{"compound": "In₄Ge₅Te₅Se₄", "space_group": "Pc", "method": "ML-r2SCAN+rVV10 and r2SCAN", "largest longitudinal d [pC/N]": 13.5}
{"compound": "ordered AlSb₀.₅P₀.₅", "space_group": "I-42d", "method": "ML-r2SCAN", "largest longitudinal d [pC/N]": 0.6}
{"compound": "Mg₂GaSbO₆", "space_group": "R3", "method": "ML-r2SCAN", "largest longitudinal d [pC/N]": 2.6}
{"compound": "CuMnCr2O6", "space_group": "R3", "method": "ML-r2SCAN+U and HSE06", "largest longitudinal d [pC/N]": 2.0}
{"compound": "Sr₂Si₅N₈", "space_group": "Cc", "method": "ML-r2SCAN", "largest longitudinal d [pC/N]": 0.9}
{"compound": "Zn₂InNbN₄", "space_group": "Pmn2₁", "method": "ML-r2SCAN", "largest longitudinal d [pC/N]": 4.8}
{"compound": "Sr₂As₆O₁₇", "space_group": "P2₁", "method": "ML-r2SCAN", "largest longitudinal d [pC/N]": 5.9}
{"compound": "AlGa₂CoNi₂O₈", "space_group": "P4₁22", "method": "ML-r2SCAN+U and HSE06", "largest longitudinal d [pC/N]": 0.0}
{"compound": "MgPdTeO₆", "space_group": "P1", "method": "ML-r2SCAN", "largest longitudinal d [pC/N]": 2.9}
{"compound": "Rb₄H₁₂BKO₁₂Ca", "space_group": "P1", "method": "ML-r2SCAN+rVV10 and r2SCAN", "largest longitudinal d [pC/N]": 6.0}
{"compound": "AgSbIn₂S₄", "space_group": "I-42m", "method": "ML-r2SCAN", "largest longitudinal d [pC/N]": 20.3}
{"compound": "In₂HgGeSeS₃", "space_group": "Cm", "method": "ML-r2SCAN", "largest longitudinal d [pC/N]": 16.7}